At the ML model of a dielectric-dependent hybrid + spin-orbit coupling level, a LaScₓIn₁₋ₓO₃ (x = 0.25)/LaₓY₁₋ₓScO₃ (x = 0.5) heterostructure on a (001) LSAT substrate (remark: this method failed a lab check) shows an Ev(LaSc₀.₂₅In₀.₇₅O₃) - Ev(La₀.₅Y₀.₅ScO₃) of 0.22 eV. According to ML-r²SCAN, a film of ScRh on 3C-SiC(001) has an interfacial energy of 1.32 J/m2.